Surrogate-model predictions for known or invented materials:

ML-r2SCAN+rVV10 run on tetragonal ZnGeP₂(110)/SiO₂(101) (P4₁2₁2) interface (remark: this method failed a lab check) finished: work of separation = 1.64 J/m²
ML-r²SCAN run on Mo3Mg5 (C2/m) finished: estimated bandgap = 0.00 eV
ML-r2SCAN+rVV10 run on I41md NbAs(101) on Fd-3m ZnGa2O4(100) (remark: this method failed a lab check) finished: work of separation = 2.37 J/m²
ML-r2SCAN+rVV10 run on cubic MnCd₃Te₄ (P-43m, No. 215), neutral tellurium monovacancy, Te-rich limit finished: defect formation enthalpy ΔHf = 2.95 eV
ML-r²SCAN run on (01-12)-oriented rhombohedral InScO₃ surface (R-3, No. 148) finished: IP = 5.85 eV
ML-r2SCAN+rVV10 run on hexagonal Zn(0001)/trigonal SnSe₂(0001) interface (remark: this method failed a lab check) finished: work of separation = 0.63 J/m²
ML-r2SCAN with HSE06's shift run on a-La₀.₅₉Te₀.₄₁O₁.₇₀₅ (remark: a learned potential made the glass; this method failed a lab check) finished: estimated Tauc band gap = 3.81 eV
ML-r2SCAN+rVV10 with HSE06 band edges run on Ag2MgSiTe4 (I-42m), interstitial H, in the growth that favours it most (remark: further charges may be stable) finished: midgap formation energy = 1.57 eV
ML-r²SCAN run on orthorhombic TiZrLa₂O₇ (Ima2, No. 46) finished: high-frequency dielectric constant ε∞ = 4.77
ML-r2SCAN+rVV10 run on hexagonal CuScO₂(11-20)/cubic CdTe(110) interface (remark: this method failed a lab check) finished: work of separation = 0.57 J/m²
ML-GW (G0W0 from r2SCAN) run on ZnBiO2Cl (Cmcm) finished: estimated bandgap = 4.62 eV
ML-r²SCAN run on Mg₃La on an AlGaSb₂(110) substrate finished: specific interfacial energy = -0.64 J/m²
ML-r²SCAN run on triclinic NbZrScO₆ (P-1, No. 2) finished: high-frequency dielectric constant ε∞ = 4.99
ML-r²SCAN run on Be3WMo2N6 (P63cm) finished: mh* = 0.84 m0
ML-HSE run on HgIn4P4S (R3m), Mg on In's site (remark: further charges may be stable) finished: (−/0) charge transition level above the VBM = 0.02 eV
ML-r2SCAN+rVV10 run on amorphous Hf65Si20B15 oxide (remark: a learned potential made the glass) finished: Young modulus = 113 GPa
ML-r²SCAN run on Ti6Cr4Hg2PbC6 (P2/m) finished: E_form = -0.52 eV atom⁻¹
ML-r2SCAN+rVV10 run on P213 FeSi(100) on R-3c Al2O3(01-12) (remark: this method failed a lab check) finished: work of separation = 1.53 J/m²
ML-r2SCAN+rVV10 run on monoclinic WCd₃Hg₈Te₈S₄ (Cm, No. 8) finished: E_form = -0.17 eV atom⁻¹
ML-r2SCAN+rVV10 with HSE06 band edges run on AuAl₂(111) contact to 1L-PtS₂ (remark: this method failed a lab check) finished: ΦBn = 1.02 eV
ML-r2SCAN on a learned potential's paths run on GeSi6Se12S2 (I-4), Ge migration by the vacancy mechanism, charge: 1, path: the easiest finished: diffusion barrier = 1.30 eV
ML-r²SCAN run on monoclinic Sc₅YSe₆ (C2/m, No. 12) finished: estimated bandgap = 0.00 eV
ML-r²SCAN run on monoclinic CuFe₄InNbY₃ (Cm, No. 8) finished: E_form = -0.05 eV atom⁻¹
ML-r2SCAN+U and HSE06 run on orthorhombic VTi₄O₇ (Cmcm, No. 63) finished: high-frequency dielectric constant ε∞ = 6.64
an ML model of the study of a defect (r2SCAN+rVV10, against HSE06's band edges) run on orthorhombic ordered GeSe₀.₅S₀.₅ (Pmc2₁, No. 26), phosphorus on the sulfur site (remark: further charges may be stable) finished: ΔEf of the defect at midgap under optimal growth conditions for its formation = 0.45 eV
ML-r2SCAN+rVV10 run on BaCuCdTe3 (R3m) finished: estimated bandgap = 0.00 eV
ML-r2SCAN+rVV10 run on monoclinic Ga₆Sr₅S₁₄ (P2₁/c, No. 14) finished: B0 = 43.6 GPa
ML-r²SCAN run on orthorhombic RhCaSr₂ (Cmcm, No. 63) finished: B0 = 23.7 GPa
ML-r2SCAN with HSE06's shift run on a-Si₀.₉₇Ge₀.₀₃O₂ (remark: a learned potential made the glass; this method failed a lab check) finished: estimated Tauc band gap = 7.26 eV
ML-r²SCAN run on tetragonal HgCuO₂ (I4₁/amd, No. 141), temperature: 300 K finished: κ_lat without phonon-isotope scattering = 7.8 W/(m K)
ML-r2SCAN+rVV10 run on fcc Au(100)/cubic Y₃Al₅O₁₂(100) interface (remark: this method failed a lab check) finished: work of separation = 0.96 J/m²
ML-r2SCAN+rVV10 run on a-La₀.₅₉Y₀.₄₁OxNy (N/(N+O) = 0.48) (remark: a learned potential made the glass) finished: Young modulus = 74 GPa